## orthorhombic Sc5ZrAl2 [Pbam]
ML-r2SCAN results
reflectance (633 nm): 57.6 %